Estimates, from a fitted model

ML-estimated thermal conductivity [W/(m K)]
Nd0.3Fe4.7Si3C12F: 9.6
Zr1.12Ir0.98Sb0.27As0.63: 4.54
Ag3SiP7: 1.60
BaCe2Te4: 0.78
YbEr3Zn4O10: 3.84
Ge3Si2Te6: 1.03
Ga3Ag5SeS6: 0.327
Rb3Al2Sb3: 1.48
BaIn2GeSe6: 0.54
Sr4PdO6: 2.15
AsPF8: 1.08
Zn0.76Mg0.24Se: 5.00
Sr2.8Ca0.2GaSb3: 0.93
ZnSe2O7: 2.75
SrGa2As2O7: 1.96
PCl5: 1.23
cubic Ag3TaSe4 (I-43m, no. 217): 0.73
I-43m Cs3VSe4: 0.58
Nd2Fe7P4: 6.4
Sc0.9Fe0.1F3: 4.67
tetragonal SrNaSeF (P4/nmm, no. 129): 2.41
Nb0.12Ta0.88Se2: 5.0
cubic BaPtO3 (Pm-3m, no. 221): 5.6
Ba3GaSb3: 0.86